{"formula": "Hg0.1875Zn0.75Cd0.0625Te/Hg0.125Cd0.8125Mg0.0625Se, pseudomorphic on GaSb(001)", "xc": "ML-HSE06 + SOC", "remark": "this method failed a lab check", "electron barrier from Hg0.1875Zn0.75Cd0.0625Te into Hg0.125Cd0.8125Mg0.0625Se [eV]": -1.0}
{"formula": "Cd5TeSe4", "sg": "I-4m2", "xc": "ML-r2SCANh", "remark": "without LO-TO splitting", "ω_max(Γ) [1/cm]": 195}
{"formula": "SrCaNi4Ir6", "sg": "I4/mmm", "xc": "ML-r2SCAN", "estimated VBM–CBM gap [eV]": 0.0}
{"formula": "Ca6Y2Cu6Si4Ni7", "sg": "P21/m", "xc": "ML-r2SCAN", "estimated VBM–CBM gap [eV]": 0.0}
{"formula": "ZnTe (111)B [F-43m] on a Ca2Nb2O7 (110) [Fd-3m] substrate", "xc": "ML-r2SCAN+rVV10", "remark": "this method failed a lab check", "work of separation [J/m²]": 0.6}
{"formula": "C8H24F2N2Si4", "sg": "P21/c", "xc": "ML-r2SCAN+rVV10", "ΔHf [eV/atom]": -0.4}
{"formula": "Au2(Se2O5)(SeO3)2", "sg": "C2/c", "case": "Br replacing O (BrO)", "xc": "ML-HSE06", "remark": "further charges may be stable", "(+/0) CTL above the VBM [eV]": 2.2}
{"formula": "Sn2BP", "sg": "I-42d", "xc": "ML-r2SCAN", "r2SCAN electronic dielectric constant": 15}